Estimated by a model fitted to DFT

Calculations on tungsten disilicide (001) on a Ni2In3(10-10) substrate with estimated r2SCAN+rVV10 yield a work of separation of 2.83 J/m².

With estimated r2SCAN+rVV10, we obtain for sodium(100) on a PdCoO2(01-15) substrate a work of separation of 1.89 J/m².

Calculations on titanium monoxide (001) on a ScAlN2(100) [wurtzite (11-20)] substrate with estimated r2SCAN+rVV10 (remark: this method failed a lab check: work of separation) yield a work of separation of 2.5 J/m².

Calculations on cubic lead titanate (100) on a RbLaS2(10-14) substrate with estimated r2SCAN+rVV10 yield a work of separation of 0.82 J/m².

Calculations on Pm-3m LaPb3(100) on P2/c ScTaO4(010) with estimated r2SCAN+rVV10 (remark: this method failed a lab check: work of separation) yield a work of separation of 1.21 J/m².

Calculations on LaZn(111) on a germanium(111) substrate with estimated r2SCAN+rVV10 (remark: this method failed a lab check: work of separation) yield a work of separation of 2.27 J/m².

Calculations on magnesium tungstate (110) on a chromium sulfide bromide (001) substrate with estimated r2SCAN+rVV10 yield a work of separation of 0.27 J/m².

Calculations on molybdenum mononitride (10-10) on a Co2MnGa(110) substrate with estimated r2SCAN+rVV10 yield a work of separation of 3.62 J/m².